However they are worded, all statements below give machine-learned estimates of the named method's results, not calculations or measurements. Some random noise has been added.

The segregation energy (dopant energy at the best interface site minus that inside the semiconductor) obtained with estimated r2SCAN for Be substituting for Si at the interface that SiGe(001) forms with V5Si3 (remark: an idealized interface) is -1.0 eV.
As for an overlayer of Sn(100) on calcium hexaboride-type YB6(111) with an amount of N equivalent to 1/4 ML at the buried interface (remark: not checked against measurements), the relaxed separation work with estimated r2SCAN comes out at 0.4 J/m2.
With the estimated r2SCAN functional, the bulk-to-interface segregation energy for the S_Si substitutional defect at the amorphous AlO1.29N0.14/Si(001) interface (remark: an idealized interface; a learned potential made the glass) works out to -0.57 eV.
With estimated r2SCAN, the dopant segregation energy (positive if the dopant prefers the semiconductor interior to every interface site) for an interstitial Au atom at the Ca5Si3/Ge(001) interface (remark: an idealized interface) is -3.10 eV.
The entry for Pt(001)/O-ended delafossite-type PdCoO2(0001) with 0.91 ML of B between film and substrate (remark: not checked against measurements) records the estimated r2SCAN relaxed work of separation (cost per unit area of detaching the film, with the impurity on the more favourable face) as 2.9 J/m².
Modelling the YGa2 (relaxed from COD 1523117)/Si(111) heterointerface hosting interstitial Hf (remark: an idealized interface) with estimated r2SCAN, one finds that the segregation energy (negative when the best interface site is more stable than a site inside the semiconductor) is -0.92 eV.
